Within ML-r²SCAN, calcium silicon nitride in #122 is found to have a linear birefringence of 0.06.